{"formula": "Li4AlRh3O8", "sg": "R-3m", "xc": "ML-r2SCAN with spin–orbit coupling", "spin splitting ΔEVB [meV]": 0.00}